Estimated by a model fitted to DFT

3C-carborundum (F-43m), substitutional Be impurity at the Si site neighboring Mn at an interstitial site
functional: ML-estimated DFT-HSE06
remark: shallow levels aren't counted
(+2/+1) charge transition level below the CBM: 2.16 eV